crystal, symmetry, system, theory, remark, (0/−) thermodynamic transition level above the valence band edge [eV]
LiBaAs, P-6m2, Hf on As's site, ML-HSE, further charges may be stable, 1.01
olivine-type Al2MgS4, -, C_S defect, ML-HSE, further charges may be stable, 1.61
MoSe2, R3m, Nb on Mo's site, ML-r2SCAN+rVV10 with HSE06 band edges, further charges may be stable, 0.06
barytocalcite BaCaC2O6, -, Li_Ca defect, ML-r2SCAN with HSE06 band edges, further charges may be stable, 1.54
CuYOSe, "P4/nmm, #129", N_O defect, ML-HSE, further charges may be stable, 0.00
Re2Mg2Te5, "R-3, #148", Mg_Te defect, ML-DD-RSH-CAM, further charges may be stable, 1.00
Zn2TeSe, "Cmc2_1, #36", Li_Zn defect, ML-r2SCAN with HSE06 band edges, further charges may be stable, 0.06
Tl3BSe3, "P2_1/m, #11", B_i defect, ML-HSE, further charges may be stable, 0.99
Ta2MgN4, "R-3, #148", N_Mg defect, ML-r2SCAN with HSE06 band edges, further charges may be stable, 1.81
TaLi7O6, "R3, #146", Mo_Ta defect, ML-r2SCAN with HSE06 band edges, further charges may be stable, 4.42
CaB2C2, I4/mcm, Mg on Ca's site, ML-r2SCAN with HSE06 band edges, further charges may be stable, 1.35
CaGeO3 garnet, -, N_O defect, ML-r2SCAN with HSE06 band edges, further charges may be stable, 2.32
LiGe2N3, "Cmc2_1, #36", N_Ge defect, ML-HSE, further charges may be stable, 2.82
LiAlGe, F-43m, Al on Ge's site, ML-HSE, further charges may be stable, 0.02
Mg2TeSe, "I-42d, #122", F_Te defect, ML-r2SCAN+rVV10 with HSE06 band edges, further charges may be stable, 2.60
GaInCuAgTe4, "I-4, #82", Mg_In defect, ML-r2SCAN+rVV10 with HSE06 band edges, further charges may be stable, 0.03
InAgGeTe4, "I-4, #82", Ga_Ge defect, ML-r2SCAN+rVV10 with HSE06 band edges, further charges may be stable, 0.01
ScLaO3, "Pnma, #62", Vac_O defect, ML-r2SCAN with HSE06 band edges, further charges may be stable, 5.35
GaLu5Se9, "P-1, #2", Ga_Lu defect, ML-HSE, further charges may be stable, 2.03
Al2Mg3Si3O12, "Ia-3d, #230", Ti_Si defect, ML-HSE, further charges may be stable, 5.71
ScAlN2, Pmc21, Fe on Sc's site, ML-r2SCAN with HSE06 band edges, further charges may be stable, 2.97
Zn3HgTe4, "Pmn2_1, #31", Au_Zn defect, ML-HSE, further charges may be stable, 0.23
SnO2, "Pbcn, #60", Ni_Sn defect, ML-DD-RSH-CAM, further charges may be stable, 2.48
PbO, "Pbcm, #57", Ca_Pb defect, ML-r2SCAN+rVV10 with HSE06 band edges, further charges may be stable, 3.12
CdGeP2, "I-42d, #122", C_P defect, ML-HSE, further charges may be stable, 0.02
MgCdZn2S4, I-4, Cd on S's site, ML-r2SCAN with HSE06 band edges, further charges may be stable, 3.10
MgGeN2, "Pna2_1, #33", Al_Ge defect, ML-r2SCAN with HSE06 band edges, further charges may be stable, 0.84
BiBaO2F, "Cmcm, #63", Vac_F defect, ML-HSE, further charges may be stable, 3.96
Al2CO4F2, "Pnma, #62", Vac_F defect, ML-DD-RSH-CAM, further charges may be stable, 8.52
InAgSiS4, "I-4, #82", Mg_In defect, ML-r2SCAN with HSE06 band edges, further charges may be stable, 0.54
Al4SiC4, "P6_3mc, #186", P_Si defect, ML-r2SCAN with HSE06 band edges, further charges may be stable, 2.05